These calculated values have been blurred a little, so none is exact.

For Al on Ga's site next to interstitial F in InGaZnO4 (P2/m, an ordered alloy) (remark: Al_Ga–F_i can rearrange into a lower defect; F_i can rearrange into a lower defect), approximate HSE06 hybrid DFT gives the binding energy of the complex (> 0 is attractive) for p-type limit, E_F = E_v as 0.1 eV.
The entry for the a-ZrO2–Ir3Ni interface (remark: a learned potential made the glass) records the approximate r2SCAN meta-GGA W_sep (unrelaxed) as about 1.67 J/m^2.
The approximate r²SCAN (VASP, relaxed, force limit: 0.01) result for the E_seg relative to the bulk of the boron dopant on germanium site 5 (surrounded by 2 Ti, 2 Ge and 2 Si) in an amorphous Ti0.50(Si,Ge)0.50 contact layer on Si0.5Ge0.5 (wide sample 9) is 0.13 eV.
In the approximate HSE06 + SOC description of B substituting for Si in the film (site 1, 3 Ti and 3 Si neighbors) of the amorphous Ti0.50Si0.50/Si contact (wide sample 6), the E_seg relative to the bulk is about 0.25 eV.
The approximate HSE06 + SOC conduction band offset of Al0.0625Ga0.9375Sb with respect to Al0.25Ga0.75Sb for an Al0.25Ga0.75Sb/Al0.0625Ga0.9375Sb heterostructure grown on Al0.25Ga0.75Sb(110) is -0.1 eV.
Density functional theory with approximate HSE06 hybrid DFT puts the (0/-) charge transition level below the CBM for the vacancy–S complex (V_Ga–S_O) in β-gallia (C2/m, #12) (remark: S_O–v_Ga can rearrange into a lower defect) at 1.45 eV.
The approximate HSE06 hybrid DFT data give the shift in band alignment of In0.25Ga0.75As with respect to GaAs for Bi_As at the In0.25Ga0.75As/GaAs(001) interface (1.56×10¹⁴ per cm²) as about 0.01 eV.
At the approximate r2SCAN meta-GGA level, the ΔE_m for migration in the (0 0 1) plane for W migration by the interstitial mechanism in GaN (P63mc, wurtzite, charge +2, unpaired electrons: 2) is 0.91 eV.
